Estimated by a model fitted to DFT

compound & method & remark & W_sep [J/m²] \\
\hline
cubic copper tantalum selenide (100) with a tetragonal zirconium silicon sulfide (001) overlayer & ML-r²SCAN+rVV10 & this method failed a lab check: work of separation & 0.53 \\
Fm-3m Cu(111) on P63/mmc Be(10-10) & ML-r²SCAN+rVV10 & - & 3.51 \\
tetragonal tantalum arsenide (001) with a hexagonal Nb5N6(10-12) overlayer & ML-r²SCAN+rVV10 & - & 3.92 \\
tetragonal tantalum arsenide (001) with a tetragonal titanium trialuminide (101) overlayer & ML-r²SCAN+rVV10 & - & 4.42 \\
monoclinic ditellurium pentoxide (001) with a tetragonal CuAu(110) overlayer & ML-r²SCAN+rVV10 & this method failed a lab check: work of separation & 0.91 \\
CrSi2-type tantalum digermanide (10-10) with a tetragonal molybdenum dioxide (001) overlayer & ML-r²SCAN+rVV10 & - & 2.41 \\
cubic RuGe(100) with an orthorhombic AlGaN2(010) [wurtzite (10-10)] overlayer & ML-r²SCAN+rVV10 & - & 2.31 \\
cubic calcium oxide (100) with a CaF2-type nickel disilicide (111) overlayer & ML-r²SCAN+rVV10 & this method failed a lab check: work of separation & 1.08 \\